Estimates from a network trained on simulations for real and hypothetical materials (not simulated directly):

When the (001) surface plane of Cs2Ge2S5 (space group C2/c, no. 15) (from the bulk band edges) is calculated with ML-DFT-HSE06, the VBM depth below vacuum is 5.74 eV.
We ran ML-DFT-HSE06 on the (321) surface plane of AlZnCaLiO4 (space group I-4, no. 82) (from the bulk band edges) and found that its VBM depth below vacuum is 6.64 eV.
When the (112) surface plane of MgSrBaSbAs (space group P-4m2, no. 115) (from the bulk band edges) is calculated with ML-DFT-HSE06, the VBM depth below vacuum is 3.66 eV.
When the (100) surface plane of CdLiPS4 (space group I-4, no. 82) (from the bulk band edges) is calculated with ML-DFT-HSE06, the VBM depth below vacuum is 7.24 eV.